At the ML-DFT-r2SCAN level, Ca2HfNi7P3 [I-4m2] shows a reflectance (650 nm) of 55.6 %.

At the ML-DFT-r2SCAN level, In5MgCa2 [Pbam, #55] shows a reflectance (650 nm) of 82.4 %.

According to ML-DFT-r2SCAN, VZrTiZn [P4mm] has a reflectance (650 nm) of 53.9 %.

According to ML-DFT-r2SCAN, Ru3La2Sb [P63/mmc, #194] has a reflectance (650 nm) of 57.8 %.

At the ML-DFT-r2SCAN level, Y3Pt8Ga3 [Immm] shows a reflectance (650 nm) of 55.3 %.

At the ML-DFT-r2SCAN level, Ca6Ga12Cu23Ni6 [Cc] shows a reflectance (650 nm) of 66.9 %.

According to ML-DFT-r2SCAN, Co4Ba5 [I4/mmm, #139] has a reflectance (650 nm) of 48.1 %.

According to ML-DFT-r2SCAN, Sr10Ge6F [I-42m] has a reflectance (650 nm) of 41.3 %.

According to ML-DFT-r2SCAN, RhNbTa2 [P42/mmc, #131] has a reflectance (650 nm) of 65.3 %.

At the ML-DFT-r2SCAN level, V2WCr [Pmma] shows a reflectance (650 nm) of 56.5 %.

According to ML-r2SCAN+rVV10, V2CSeS [P3m1, #156] has a reflectance (650 nm) of 46.4 %.

According to ML-DFT-r2SCAN, VMgC3 [Cmcm, #63] has a reflectance (650 nm) of 42.9 %.

According to ML-DFT-r2SCAN, Au6Zn4Al2Sr3 [C2/m, #12] has a reflectance (650 nm) of 70.2 %.

At the ML-DFT-r2SCAN level, Pd4Ga6Ba3 [Pmmm, #47] shows a reflectance (650 nm) of 57.8 %.

According to ML-DFT-r2SCAN, ScTi2InN [P4/mmm] has a reflectance (650 nm) of 48.2 %.

At the ML-r2SCAN+rVV10 level, Bi2Sn6Ca [C2/m, #12] shows a reflectance (650 nm) of 69.0 %.

At the ML-DFT-r2SCAN level, Zn2Cd2Si [Cmmm, #65] shows a reflectance (650 nm) of 73.7 %.

At the ML-DFT-r2SCAN level, Pt4HfCa3 [P4/mmm, #123] shows a reflectance (650 nm) of 71.5 %.

At the ML-DFT-r2SCAN level, PdRh2RuSr6 [R3, #146] shows a reflectance (650 nm) of 49.1 %.

According to ML-DFT-r2SCAN, Mn3Pt4Co [P4/mmm] has a reflectance (650 nm) of 58.9 %.

At the ML-DFT-r2SCAN level, Sn2RhZn2 [P4/mbm, #127] shows a reflectance (650 nm) of 60.1 %.

According to ML-DFT-r2SCAN, Sn3In2AcSr3Ge3 [P-1, #2] has a reflectance (650 nm) of 52.4 %.

At the ML-DFT-r2SCAN level, In2NiMg [Cmcm, #63] shows a reflectance (650 nm) of 55.7 %.

According to ML-DFT-r2SCAN, SYRhCu [Amm2] has a reflectance (650 nm) of 50.0 %.